Rough figures, taken from calculations and perturbed at random

Within approximate HSE06, Sc on Hf's site next to Sc on Hf's site in monoclinic HfO2 in P21/c (remark: the host may rearrange around Sc_Hf–Sc_Hf(+1)) is found to have a ε(+1/0) referenced to the valence band edge of 0.94 eV. Within approximate HSE06, H at an interstitial site and the Ge-on-Si substitution side by side in 4H-SiC in P63mc is found to have a binding energy of the neutral pair of -0.02 eV.